Formula  Symmetry  Functional  Electron effective mass [electron masses]
SrAg2GeS4  Ama2, no. 40  ML-r2SCAN  0.30
K2NaNpBr6  P21/c, no. 14  ML-r2SCAN+U+rVV10  33
Fe3O3N  R-3m, no. 166  ML-r2SCAN  3.6
RbZn6IrO6  R-3m, no. 166  ML-r2SCAN  0.261